Estimates, from a fitted model

compound | ML-estimated highest phonon frequency [cm⁻¹]
LiCSO: 1700
Re2CuO6: 790
TiCsC2: 1300
Cu0.96Zn0.04H4Sr2Cl2O4: 2800
MoCoPb2O6: 800
CaSbO2Br0.75Cl0.25: 660
K3AlH6: 1400
Ho2S0.68Te3.32O11: 970
Mg0.85Cd0.15O: 590
Rb2AgNdCl6: 280
Sr0.95Fe0.05O: 320
Sm2MnCuO6: 630
MnY2S4: 340
Ti0.16Zr0.84SiO4: 1000
Li3YSe3: 340
GaTe4Cl2: 280
InSbIrO6: 740
Mo6Ga12K3P3N26: 1000
Mg12Eu3Se10S5: 330
PrNbO4 (praseodymium orthoniobate): 810
Ni2TiO4 (nickel orthotitanate): 740
H2CuW2S8: 1500
K8RbLa6Ga4N13: 660
Ti2NiO5: 790